This document contains no calculations or measurements, only machine-learned estimates of what each named method would give. Some random noise has been added.

When the RuZn3 (relaxed from COD 7007706)/Si(001) interface with B at a site normally held by Si (remark: an idealized interface) is treated with ML-r2SCAN, the segregation energy (negative when the best interface site is more stable than a site inside the semiconductor) is about -0.8 eV.
In the case of the Er3Si5/Ge(001) interface with C at an interstitial site (remark: an idealized interface), the segregation energy per dopant atom from ML-r2SCAN is -2.6 eV.
For an extra S atom between lattice sites sitting between the YRh2 film and the Si(001) surface (remark: an idealized interface), the segregation energy (energy change on moving the dopant from inside the semiconductor to its most stable interface site) expected from ML-r2SCAN is about -1.6 eV.
If ML-r2SCAN is used for interstitial Cr at the interface of LaGa2 (relaxed from COD 8101139) on Si(001) (remark: an idealized interface), the resulting best-site segregation energy (interface minus semiconductor interior) is -0.9 eV.
For the segregation energy (final minus initial energy as the dopant leaves the semiconductor interior for the best interface site) of B at an interstitial site at the TiAl2 (relaxed from COD 1528043)/Si(111) interface (remark: an idealized interface), ML-r2SCAN yields about -3.1 eV.
